These calculated values have been blurred a little, so none is exact

We ran approximate HSE06 on Hf at a site normally held by Al paired with Si on the Al sublattice at nearest-neighbour distance in theta-Al2O3 (space group C2/m) and found that its location of ε(0/-1) above the valence band edge is 5.23 eV.

When the Cl_O substitutional defect and a single F atom replacing O side by side in monoclinic ZrO2 is calculated with approximate HSE06, the location of ε(+2/+1) above the valence band edge is 4.23 eV.

When the Cd_Ga-V_Ga complex in wurtzite GaN is calculated with approximate HSE06 (remark: Cd_Ga–v_Ga(+1) can rearrange into a lower defect; the host may rearrange around Cd_Ga–v_Ga(+1); Cd_Ga–v_Ga(0) can rearrange into a lower defect; the host may rearrange around Cd_Ga–v_Ga(0); Cd_Ga–v_Ga can rearrange into a lower defect), the energy of the +1/0 transition above the valence band top is 1.51 eV.

When the nearest-neighbour configuration of Y on the Zr sublattice and one N atom in place of a host O atom in HfZrO4 (space group Pc) (an ordered alloy) is calculated with approximate HSE06, the transition level above valence band (0/-2) is 2.56 eV.

We ran approximate HSE06 on a single Al atom replacing Hf directly beside Mg on the Hf sublattice in monoclinic HfO2 (remark: the host may rearrange around Al_Hf–Mg_Hf(-1)) and found that its energy of the -1/-3 transition above the valence band top is 1.81 eV.

When N in place of one O atom in bixbyite Sc2O3 is calculated with approximate HSE06, the ε(+2/0) above the valence band maximum is 1.66 eV.

We ran approximate HSE06 on the Si_Al-V_N complex in wurtzite AlN and found that its 0/-1 level relative to the VBM is 4.68 eV.